These calculated values have been blurred a little, so none is exact

According to approximate HSE06, As on Si's site next to a vacancy of Si in zinc-blende SiGe (F-43m) (an ordered alloy) (remark: As_Si–v_Si(+1) can rearrange into a lower defect) has a binding energy (positive if they attract) (Fermi level at the valence band's top) of 0.5 eV.
According to approximate HSE06, the nearest-neighbour pair of Sn occupying one Ga site and the V_Ga defect in InGaZnO4 (P2/m) (an ordered alloy) (remark: the host may rearrange around v_Ga(0); v_Ga can rearrange into a lower defect) has a binding energy for all-neutral constituents of 1.81 eV.
At the approximate HSE06 level, the Al_Hf-Ti_Hf complex in Hf0.5Zr0.5O2 in hafnia's polar orthorhombic form, with Hf and Zr in alternate (001) planes (remark: Al_Hf–Ti_Hf(+1) can rearrange into a lower defect; Al_Hf–Ti_Hf can rearrange into a lower defect; the host may rearrange around Al_Hf–Ti_Hf(+1); the host may rearrange around Al_Hf(+1); the host may rearrange around Ti_Hf(+2)) shows a binding energy (positive if they attract) (Fermi level at the host's own trapped hole's level) of 0.2 eV.
According to approximate HSE06, Cl on S's site next to O on S's site in 2H-WS2 (P63/mmc) has a binding energy with the Fermi level at the conduction band's bottom of -0.17 eV.
According to approximate HSE06, the C_Si-N_C complex in 3C-SiC has a pair binding energy at total charge 0 of 0.45 eV.
According to approximate HSE06, a complex of La substituting for Ca and a vacancy on the Ca site in CaF2 (Fm-3m) (remark: the host may rearrange around v_Ca(0)) has a binding energy (positive if they attract) (between neutral defects) of 8.42 eV.
According to approximate HSE06, P on Si's site next to P on Si's site in diamond cubic Si (Fd-3m) has a binding energy for all-neutral constituents of 0.28 eV.
According to approximate HSE06, the V_O-H_i pair in polar orthorhombic HfO2 (Pca21) has a binding energy of the pair in charge state -3 of 0.84 eV.
According to approximate HSE06, the Mn_Ga-P_N complex in wurtzite GaN has a reaction energy gain for Mn_Ga(-1) + P_N(0) → Mn_Ga–P_N(-1) of -0.11 eV.
According to approximate HSE06, In substituting for Sn and the V_O defect on neighbouring sites in rutile SnO2 (P42/mnm) has a binding energy of the neutral pair of 2.94 eV.
According to approximate HSE06, C replacing an O atom beside Al in place of one Si atom in low quartz (SiO2) (remark: Al_Si–C_O(0) has rearranged away from the named sites) has a binding energy (positive if they attract) (Fermi level at mid-gap) of -0.61 eV.
At the approximate HSE06 level, Ga on the Al site next to Ga at an Al site in theta-Al2O3 (C2/m) shows a complex binding energy with E_F at mid-gap of 0.17 eV.
At the approximate HSE06 level, the O_i-O_i pair in cubic Y2O3 (Ia-3) shows a pair binding energy at total charge +2 of -0.08 eV.
At the approximate HSE06 level, the Ca_Zr substitutional defect directly beside N on the O sublattice in monoclinic ZrO2 (remark: the host may rearrange around Ca_Zr–N_O(0)) shows a fixed-charge binding energy (q = 0) of 1.28 eV.
According to approximate HSE06, the Zr_La-V_O pair in hexagonal La2O3 (P-3m1) has a reaction energy gain for Zr_La(+1) + v_O(+2) → Zr_La–v_O(+3) of 0.88 eV.
At the approximate HSE06 level, P on Si's site next to a vacancy of Si in β-Si3N4 (remark: the host may rearrange around P_Si–v_Si(0); P_Si–v_Si can rearrange into a lower defect; v_Si can rearrange into a lower defect) shows a pair binding energy (P_Si(+1) + v_Si(-1) → P_Si–v_Si(0)) of 1.27 eV.
According to approximate HSE06, a nearest-neighbor pair of a H_i interstitial and a Sc_Ti substitution in tetragonal SrTiO3 (remark: sensitive to the host's soft mode; the perfect host can distort, which the reference lacks) has a complex binding energy with E_F at the conduction band's bottom of -0.13 eV.
According to approximate HSE06, the Al_Zn-Al_Zn pair in cubic ZnSe has a complex binding energy, Al_Zn(+1) + Al_Zn(+1) → Al_Zn–Al_Zn(+2) of 0.07 eV.
According to approximate HSE06, Zr on Ga's site next to Zr on Ga's site in β-Ga2O3 has a binding energy for all-neutral constituents of -0.59 eV.
According to approximate HSE06, substitutional S on the As sublattice beside substitutional Ga on the As sublattice in zinc-blende GaAs (F-43m) has a binding energy of the pair in charge state +1 of 0.41 eV.
At the approximate HSE06 level, a nearest-neighbor pair of zirconium in place of one aluminum atom and a titanium atom occupying an aluminum site in wurtzite AlN (P63mc) shows a complex binding energy, Ti_Al(-1) + Zr_Al(0) → Ti_Al–Zr_Al(-1) of 0.91 eV.
At the approximate HSE06 level, silicon replacing a carbon atom beside sulfur substituting for carbon in diamond shows a reaction energy gain for S_C(+2) + Si_C(0) → S_C–Si_C(+2) of -0.33 eV.
According to approximate HSE06, the La_Hf substitutional defect immediately neighbouring H at an interstitial site in hafnon, HfSiO4 has a binding energy with pair and constituents neutral of 5.93 eV.
At the approximate HSE06 level, the Sn_Ge-H_i complex in germanium shows a binding energy at E_F = mid-gap of -0.32 eV.